## CuAu(101)/LiF(001) (rock salt type) stack
ML-r2SCAN+rVV10 with HSE06 band edges results
Φ$_{Bn}$: 6.50 eV

## monoclinic Ag2 Ba6 Ni1 [P2$_1$/c]
ML-r2SCAN+rVV10 results
bare plasma frequency ω$_{pl}$: 1.48 eV

## monoclinic Au1 Fe1 O6 Te1 [C2]
ML-HSE06 results
estimated band gap: 2.10 eV

## ZrTe$_2$(0001)/Si(111)
ML-r2SCAN+rVV10 with HSE06 band edges results
remark: this method failed a lab check
Φ$_{Bn}$: 0.44 eV

## amorphous Si83Sr17 oxide
ML-r2SCAN+rVV10 results
remark: a learned potential made the glass
ρ: 2.68 g/cm³

## non-crystalline Ca$_{0.07}$Si$_{0.19}$B$_{0.62}$C$_{0.12}$ (2.347 g/cm3)
ML-r2SCAN+rVV10 results
remark: a learned potential made the glass
modulus of elasticity: 196 GPa

## β-Al$_{1.25}$Ga$_{0.75}$O$_3$/β-Al$_{0.75}$Ga$_{1.25}$O$_3$ heterostructure, coherently strained to ($\bar{2}$01)-oriented β-Ga$_2$O$_3$
an ML model of a dielectric-dependent hybrid with spin–orbit coupling results
remark: this method failed a lab check
ΔE$_c$ (β-Al$_{0.75}$Ga$_{1.25}$O$_3$ relative to β-Al$_{1.25}$Ga$_{0.75}$O$_3$): -0.45 eV

## non-crystalline Sn$_{0.2}$P$_{0.15}$Te$_{0.65}$
ML-r2SCAN with HSE06's shift results
remark: a learned potential made the glass; this method failed a lab check
estimated Tauc-plot optical bandgap: 0.34 eV

## hexagonal Cu3 Ni1(20$\bar{2}$1) slab [P6$_3$/mmc]
ML-r²SCAN results
surface energy γ: 1.79 J m⁻²

## HfB$_2$ in contact with Ge(111)
ML-r²SCAN results
interfacial energy: 1.93 J m⁻²

## orthorhombic Al2 Ir4 La2 Ni1 Ta2 Ti8 [Pmc2$_1$]
ML-r²SCAN results
bare plasma frequency ω$_{pl}$: 2.12 eV

## triclinic Ag2 Cs4 Na1 P3 Rb2 [P$\bar{1}$]
ML-r2SCAN+rVV10 results
remark: without LO-TO splitting
highest Γ-point phonon frequency: 299 cm⁻¹

## Ar(100)/rhombohedral Al$_2$O$_3$(0001) heterojunction
ML-r2SCAN+rVV10 with HSE06 band edges results
ΔE$_v$ (Ar relative to Al$_2$O$_3$): -4.02 eV

## tetragonal Sr1 Y2 Zn1 [P4/mmm]
ML-r²SCAN results
ΔE$_f$: -0.10 eV per atom

## β-Al0.5In0.5GaO3/β-Al1.5Ga0.5O3 on β-Ga2O3(001)
an ML model of a dielectric-dependent hybrid with spin–orbit coupling results
remark: this method failed a lab check
ΔE$_v$ (β-Al$_{0.5}$In$_{0.5}$GaO$_3$ relative to β-Al$_{1.5}$Ga$_{0.5}$O$_3$): 0.52 eV

## cubic NiSb$_2$ (nickel diantimonide) [Pa$\bar{3}$]
ML-r²SCAN results
estimated band gap: 0.00 eV